Estimates, from a fitted model

# ML-estimated band gap [eV]; ML-estimated static dielectric constant; ML-estimated compression modulus [GPa]; ML-estimated highest Γ-point phonon frequency [meV]; ML-estimated total thermal conductivity [W/(m K)]
CuGa0.42Cr0.58O2 = 2.9 10 165 92.4 4.0
BaO0.1F1.9 = 9.3 7.6 59 38.2 3.9
Cs2.3Rb0.7Sb2Br9 = 2.5 13 12.3 26.3 0.28
Sb2Se0.18S2.82 = 1.6 77 28.0 40.9 1.0
Sn0.997Te0.3Se0.7 = 0.51 80 38.8 14.1 0.9
Cs3NaGe3Se8 = 2.2 8 14.0 40.6 0.50
Cu2CdGe0.18Sn0.82Se4 = 1.0 13 60 30.8 2.3
CdCu2RbS4 = 1.4 10 41.3 45.9 1.1
Zn0.1Mn0.9Ga2Se4 = 2.5 10 44.2 31.9 2.7
Rb0.99Cs0.01F = 10.2 6.2 28.0 20.0 1.9
MgSi0.9Ge0.1P2 (I-42d) = 2.2 11 80 61.2 14
CoGe2P4Zn = 1.2 15 86 50.7 13
LaBiFe1.97Cr0.03O6 = 2.0 43 140 83.4 2.8
Cs4BiTe7As3 = 0.41 19 16.6 26.9 0.37
GeS0.2O0.8 = 2.1 14 38.4 75.4 2.4
BMnO5V = 1.9 12 93 154 3.3